Estimates from a network trained on simulations for possibly hypothetical materials.

Crystal	Symmetry	Case	Method	Remark	Result
monoclinic MgS2	P2_1/c, #14	-	ML-r²SCAN+rVV10	-	static ε_r 8.5
Mn in Ag at 600 K	-	-	ML-r2SCAN	-	segregation free energy at grain boundaries (ΔF_seg) -0.01 eV
Al0.75Ga0.25As0.5625Sb0.4375–InGaSb (43.75% In) heterointerface, (001) orientation, at the in-plane lattice constant of GaSb	-	-	ML-HSE06 + spin-orbit coupling	this method failed a lab check	CBO (In0.4375Ga0.5625Sb − Al0.75Ga0.25As0.5625Sb0.4375) -0.22 eV
Y14Mg7Cr3CS23	Cm	(110) surface	ML-LDA	-	γ_surf 0.93 J m-2
cubic BaTe(100) on top of tetragonal AgAlTe2(101)	-	-	ML-r²SCAN+rVV10 with HSE06 band edges	-	VBO (BaTe − AgAlTe2) -0.13 eV
cubic MgS(100)/orthorhombic Sr2In2O5(100) junction	-	-	ML-r²SCAN+rVV10	this method failed a lab check	work of separation per unit area 1.24 J m-2
amorphous 54.6B2O3·30.6Nb2O5·14.8TeO2	-	-	ML-r²SCAN+rVV10	a learned potential made the glass	tensile modulus 48.5 GPa
cubic HoRh(110)/cubic Gd2Sn2O7(110) junction	-	-	ML-r²SCAN+rVV10	this method failed a lab check	work of separation per unit area 2.17 J m-2
amorphous Ge4Se66Ta30	-	-	ML-r2SCAN	a learned potential made the glass	DC dielectric constant 15.8
orthorhombic CaZnC4	Fmmm, #69	-	ML-r²SCAN+rVV10	-	rigidity modulus 68 GPa
triclinic NaSr2YMg2Zn2S8	P-1, #2	-	ML-r2SCAN	-	predicted E_g 2.83 eV
monoclinic Pd2PtP4S2(100) surface	P2_1/c, #14	-	ML-r²SCAN+rVV10	-	γ_surf 0.28 J m-2